Surrogate-model predictions

compound & case & method & result \\
\hline
silicon & interstitial Mn and the Si interstitial on neighbouring sites & surrogate HSE06 & energy released by the reaction Mn_i(0) + Si_i(-1) → Mn_i–Si_i(-1) 2.33 eV \\
monoclinic HfO2 & single Co interstitial as a nearest neighbour of the Ca-on-Hf substitution & ML-HSE06 & neutral complex dissociation energy 5.88 eV \\
4H-SiC & nearest-neighbour pair of Br substituting for C and the Zn_Si substitutional defect & estimated HSE06 & binding energy (positive if they attract) (Br_C(+2) + Zn_Si(-2) → Br_C–Zn_Si(0)) 3 eV \\